Estimates, from a fitted model

Answer: the room-temperature ML-estimated hardness of MnBi₂S₄ is 0.79 GPa.
Answer: the room-temperature ML-estimated hardness of CNbTiVZr is 4.6 GPa.